A fitted model's guesses for real and hypothetical materials.

[ML-r²SCAN+rVV10] C12H34Cl2Br4O2P2Pt (P-1): C33 = 17 GPa
[ML-DFT (r2SCAN)] rhombohedral Ac2W2N4O (R-3m): C33 = 337 GPa
[ML-DFT (r2SCAN)] tetragonal Li3B2Zn (P4/mmm): C33 = 116 GPa
[ML-DFT (r2SCAN)] orthorhombic ordered Hf3TiAl0.25Ga0.75C2 (Pccm): C33 = 313 GPa
[ML-r²SCAN+rVV10] tetragonal TeS (I4/m): C33 = 69 GPa
[ML-DFT (r2SCAN)] ScPtSn5 (P4/mmm): C33 = 99 GPa
[ML-DFT (r2SCAN)] tetragonal FeZrZnAl (P4mm): C33 = 141 GPa
[ML-DFT (r2SCAN)] tetragonal Ba2ZnAl3Sn4 (P-4m2): C33 = 89 GPa
[ML-DFT (r2SCAN)] tetragonal Ca8MgZn2Ag (P4/mmm): C33 = 37 GPa
[ML-DFT (r2SCAN)] tetragonal RuPdZnIn (P4mm): C33 = 229 GPa
[ML-DFT (r2SCAN)] tetragonal La5Mg3ZnSn (P4/mmm): C33 = 54 GPa
[ML-DFT (r2SCAN)] Y2MgZn (P4/mmm): C33 = 67 GPa
[ML-r²SCAN+rVV10] tetragonal Zn2Co3SbTe8 (P42/m): C33 = 103 GPa
[ML-DFT (r2SCAN)] Zr3Mo2Rh (P4/mmm): C33 = 255 GPa
[ML-r²SCAN+U] Y22Co3Au7O48 (Ama2): C33 = 254 GPa
[ML-DFT (r2SCAN)] trigonal Ir2Sb3 (P-3m1): C33 = 170 GPa
[ML-DFT (r2SCAN)] tetragonal K2ZnGeS4 (I-4): C33 = 40 GPa
[ML-r²SCAN+rVV10] monoclinic BaTa2S6 (C2/m): C33 = 65 GPa
[ML-DFT (r2SCAN)] tetragonal PrZr2Al2 (P4/mbm): C33 = 128 GPa
[ML-r²SCAN+rVV10] orthorhombic Sn4SbTe3 (Cmmm): C33 = 89 GPa
[ML-DFT (r2SCAN)] orthorhombic ordered Al0.4Ga0.6Sb0.5P0.5 (Pmc21): C33 = 129 GPa
[ML-DFT (r2SCAN)] strontium chlorapatite (Sr5(PO4)3Cl): C33 = 144 GPa
[ML-DFT (r2SCAN)] tetragonal ScCo4ZnPd2 (P4/mmm): C33 = 197 GPa
[ML-DFT (r2SCAN)] tetragonal Rh5MgPt4 (P4/mmm): C33 = 325 GPa
[ML-DFT (r2SCAN)] BaPrAlTiO6 (P21/m): C33 = 330 GPa
[ML-DFT (r2SCAN)] tetragonal YPd6Au (P4/mmm): C33 = 191 GPa
[ML-r²SCAN+rVV10] tetragonal CuAl5Te8 (P-42m): C33 = 58 GPa
[ML-DFT (r2SCAN)] orthorhombic BaCuH4 (Ibam): C33 = 79 GPa
[ML-DFT (r2SCAN)] triclinic Hf3ZnIn2C (P-1): C33 = 200 GPa
[ML-DFT (r2SCAN)] hexagonal potassium phosphide (K3P) (P63/mmc): C33 = 31 GPa
[ML-DFT (r2SCAN)] orthorhombic Ti3Ag3Ga2 (Pmmm): C33 = 152 GPa
[ML-DFT (r2SCAN)] monoclinic CaInGa3O6 (C2): C33 = 127 GPa